Learned estimates of DFT results for real and hypothetical materials

At the ML-r2SCAN level, NdNi2Ge (space group Pmma) shows an electronic density of states at the Fermi level N(E_F) of 0.615 per eV per atom.
At the ML-r2SCAN level, Pb3SiO8 (space group Immm) shows an electronic density of states at the Fermi level N(E_F) of 0.0257 per eV per atom.
At the ML-r2SCAN level, Hf2PtCu3 (space group P4mm) shows an electronic density of states at the Fermi level N(E_F) of 0.301 per eV per atom.
At the ML-r2SCAN level, orthorhombic Mg₂Ag₃Zn (space group Cmmm) shows an electronic density of states at the Fermi level N(E_F) of 0.245 per eV per atom.
According to ML-r2SCAN, trigonal PtSn₇ (space group P3̄1m) has an electronic density of states at the Fermi level N(E_F) of 0.421 per eV per atom.
At the ML-r2SCAN level, hexagonal Ni₃GaTeSe (space group P6₃mc) shows an electronic density of states at the Fermi level N(E_F) of 0.520 per eV per atom.
At the ML-r2SCAN level, tetragonal Pt₆ZnIn (space group P4/mmm) shows an electronic density of states at the Fermi level N(E_F) of 0.82 per eV per atom.
At the ML-r2SCAN level, tetragonal Ag₈As (space group I4/mmm) shows an electronic density of states at the Fermi level N(E_F) of 0.272 per eV per atom.